Surrogate-model predictions for possibly hypothetical materials:

Formula & Symmetry & Case & Theory & Remark & Result \\
\hline
SnTh13RuS13 & P4/mmm & - & ML-r²SCAN+rVV10 & - & formation energy -1.94 eV/atom \\
ZrO2/crystalline TaPbN2 interface & - & - & ML-DFT (r2SCAN) & a learned potential made the glass; this method failed a lab check & effective work function 4.11 eV \\
Pm-3m RbAu(110) on P-3m1 CaMg2N2(10-11) & - & - & ML-r²SCAN+rVV10 with HSE06 band edges & - & valence offset (film less substrate) 0.34 eV \\
CoNiP & Pnma & - & ML-DFT (r2SCAN) & - & bulk modulus 227 GPa \\
InGaAs (In content 25%)/InAlSb (In content 25%) interface on GaAs(001) & - & - & ML-HSE06+SOC & this method failed a lab check & electron barrier from the first layer into the second 0.23 eV \\
FeCo2As2Rh & I4/mmm & - & ML-DFT (r2SCAN) & - & predicted band gap 0.00 eV \\
Ra2In2Se5 & P31 & (11-20) surface & ML-r²SCAN+rVV10 & - & ionization potential 5.05 eV \\
HgCd2Te3 & I-4m2 & Cd self-interstitial (Cd_i) & ML-hybrid DFT (HSE06) & further charges may be stable & transition level above valence band (+1/0) 0.97 eV \\